crystal & symmetry & system & functional & remark & result \\
\hline
HfLa2ZnO6 & R-3 & - & ML-r2SCAN meta-GGA & without LO-TO splitting & maximum zone-center phonon frequency (no LO-TO splitting) 691 cm-1 \\
film of cubic NaBr (100) on cubic PbTiO3 (100) & - & - & ML-r2SCAN+rVV10 with HSE06 band edges & - & valence band offset E_v(NaBr) − E_v(PbTiO3) 0.03 eV \\
Bi2AgKB2S7 & Cmc21 & - & ML-r2SCAN meta-GGA & - & estimated band gap 1.59 eV \\
CaB6 & Cmcm & - & ML-r2SCAN meta-GGA & - & room-temperature resistivity 21.2 μΩ-cm \\
Al3TlN4 & C2/m & - & ML-r2SCAN meta-GGA & without LO-TO splitting & maximum zone-center phonon frequency (no LO-TO splitting) 784 cm-1 \\
film of cubic PbS (100) on monoclinic Ca3WO6 (001) & - & - & ML-r2SCAN+rVV10 with HSE06 band edges & - & valence band offset E_v(PbS) − E_v(Ca3WO6) 3.11 eV \\
Mg0.5Si0.22Al0.2Ti0.08O1.4 glass & - & - & ML-r2SCAN meta-GGA & a learned potential made the glass & estimated E_g (with band tails) 3.54 eV \\
Sr3P5 & Cmmm & - & ML-r2SCAN meta-GGA & - & plasma energy 2.47 eV \\
(113) ReMoW2C4 surface & Amm2 & - & ML-r2SCAN meta-GGA & - & vacuum work function 4.62 eV \\
film of tetragonal ZnP2 (001) on hexagonal ZnS (0001)A [4H polytype] & - & - & ML-r2SCAN+rVV10 with HSE06 band edges & - & valence band offset E_v(ZnP2) − E_v(ZnS) 0.87 eV \\
hydrogen in copper at 750 K & - & - & ML-r2SCAN meta-GGA & - & ΔG_seg at grain boundaries -0.20 eV \\
BiTaCl8 & C2/c & (100) surface & ML-r2SCAN+rVV10 & - & ionization potential 7.93 eV \\
Sr2P2S6 & P21/c & N on S's site & ML-HSE06 hybrid DFT & further charges may be stable & acceptor ionization energy (0/-1) 1.24 eV \\
TiSb on AlGaAs2(110) & - & - & ML-r2SCAN meta-GGA & - & areal energy density of the interface 0.69 J/m^2 \\
ZrSiO4 (zirconium silicate) & I41/amd & P(Si) & ML-r2SCAN with HSE06 band edges & further charges may be stable & (+1/0) level relative to the valence band maximum 5.50 eV \\
cubic NbRuSb (110) on top of cubic Th3P4 (100) & - & - & ML-r2SCAN+rVV10 & this method failed a lab check & work of interfacial separation 2.22 J/m^2 \\